Estimates for ideal, clean interfaces

We ran ML-r²SCAN+rVV10 on Fm-3m PtIn2(110) on Cmcm Nb2B3(010) and found that its work of separation (WoS) is 2.88 J m-2.
When Cu₃Al (021) on top of YCo₅ (0001) is calculated with ML-r²SCAN+rVV10, the work of separation (WoS) is 3.84 J m-2.